Surrogate-model predictions

I4/mcm CuAl2(110) on Pm-3m BaMoO3(111) by ML-estimated r2SCAN+rVV10 → separation work 2.43 J m-2
Pm-3m KZnF3(100) on Fm-3m SrF2(110) by ML-estimated r2SCAN+rVV10 → separation work 1.03 J m-2
Cmcm CaAg(001) on I4/mmm MoSi2(001) by ML-estimated r2SCAN+rVV10 → separation work 2.17 J m-2
hexagonal CaAgAs(10-10) with a cubic xenon(111) overlayer by ML-estimated r2SCAN+rVV10 → separation work 0.26 J m-2
Pm-3m MgPd(111) on I4/mmm Pt2Si(100) by ML-estimated r2SCAN+rVV10 → separation work 3.13 J m-2
tetragonal trinickel phosphide (101) with a cubic MgAu(110) overlayer by ML-estimated r2SCAN+rVV10 → separation work 2.28 J m-2
tetragonal calcium hydride iodide (001) with a cubic niobium monoxide (100) overlayer by ML-estimated r2SCAN+rVV10 (remark: this method failed a lab check: work of separation) → separation work 0.58 J m-2
trigonal hafnium disulfide (0001) with a rhombohedral Ge4As2Te7(0001) overlayer by ML-estimated r2SCAN+rVV10 → separation work 0.26 J m-2
tetragonal manganese dioxide (110) with a rhombohedral cuprous ferrite (01-12) overlayer by ML-estimated r2SCAN+rVV10 → separation work 1.66 J m-2
tetragonal niobium phosphide (001) with a D03 triiron silicide (111) overlayer by ML-estimated r2SCAN+rVV10 → separation work 4.67 J m-2
rhombohedral nickel titanate (10-11) with a tetragonal pentaniobium trisilicide (100) overlayer by ML-estimated r2SCAN+rVV10 (remark: this method failed a lab check: work of separation) → separation work 2.73 J m-2
hexagonal rhenium(0001) with a cubic FeCo(110) overlayer by ML-estimated r2SCAN+rVV10 → separation work 4.86 J m-2